According to ML-r2SCAN, a-Al2O3 covered by largely disordered LuTi (remark: a learned potential made the glass; this method failed a lab check) has an effective work function of 3.3 eV.
According to ML-r2SCAN, a-Al2O3 covered by crystalline Mo3ZrC4, with 7 interfacial O atoms per nm² (remark: a learned potential made the glass; this method failed a lab check) has an effective work function of 4.7 eV.
At the ML-r2SCAN level, a-HfSiO4 covered by BaIr (remark: a learned potential made the glass; this method failed a lab check) shows an effective work function of 3.7 eV.
At the ML-r2SCAN level, Ir3In on amorphous HfO2 (remark: a learned potential made the glass; this method failed a lab check) shows an effective work function of 4.3 eV.
According to ML-r2SCAN, a-HfO2 covered by Bi3W (remark: a learned potential made the glass; this method failed a lab check) has an effective work function of 4.3 eV.
According to ML-r2SCAN, Ti3Zr on amorphous HfO2 with 2 O/nm² between them (remark: a learned potential made the glass; this method failed a lab check) has an effective work function of 3.6 eV.
At the ML-r2SCAN level, Hf3Ru on amorphous HfO2 (remark: a learned potential made the glass; this method failed a lab check) shows an effective work function of 3.5 eV.
According to ML-r2SCAN, a-ZrO2 covered by TaIr3, with 4.5 interfacial O atoms per nm² (remark: a learned potential made the glass; this method failed a lab check) has an effective work function of 4.8 eV.
According to ML-r2SCAN, In3Ru on amorphous ZrO2 (remark: a learned potential made the glass; this method failed a lab check) has an effective work function of 4.0 eV.
At the ML-r2SCAN level, a-HfO2 covered by Sc3Pt (remark: a learned potential made the glass; this method failed a lab check) shows an effective work function of 3.3 eV.
At the ML-r2SCAN level, a-SiO2 covered by Rh3V (remark: a learned potential made the glass; this method failed a lab check) shows an effective work function of 4.5 eV.
At the ML-r2SCAN level, a-Al2O3 covered by crystalline Nb3TiN4, with 4.5 interfacial O atoms per nm² (remark: a learned potential made the glass; this method failed a lab check) shows an effective work function of 5.3 eV.